Estimates, from a fitted model

For each compound: ML-estimated mean atomic volume [Å³ per atom]; ML-estimated shear modulus [GPa]; ML-estimated hardness [HV]
Sc2Pd2Pb 19.28 34 417
Zn4H6C9N12O4 11.94 11 272
Ca3MgTl4S2O12 15.91 24 245
Cs2Ta4Co3AgF30 16.01 12 284
SrPHO4 12.10 32 329
KCs2RhF6 18.60 18 214
Ta2C12S2F21 14.26 5.1 201
TbSiNi2 15.61 54 671
La6PdI10 39.9 10 147
Mn2TeBr2O3 (Pccn, #56) 20.1 16 200
RbPbCO3F 17.00 17 223
CuNi4F10 11.01 42 401
Sn3S2O2F4 17.87 18 258
TlSrBe2B2O6F 11.90 40 642
NaTe 32.0 9 64
CaPdH4O2F6 10.84 17 216
B4Ca5F2Ni2O12 11.07 50 708
Ti0.1FeSiNb0.9 13.63 110 1398
KZnAsH2O5 (Pna21) 12.80 20 269
La11Os4 30.5 17 206
Zr7Ga2O15 12.24 74 1129
Cs2Mn3V4H24C6O12 10.61 16 248
SrCo2O2 (C2/c, #15) 13.53 47 632
Hf4SiC3 (P63/mmc, #194) 13.80 140 740
Ca2In2Ge4CO16 12.81 38 547
HoH2BrO2 12.79 30 228
Ti0.92Mo0.08Cu 14.30 56 417
GaH12C4Ge 10.43 5.7 141
Rb2S9Si3Ti 24.5 14 219
Co2MgPb 15.21 52 375
KCdSbSe3 29.6 11 93
TaSiTe 20.8 37 454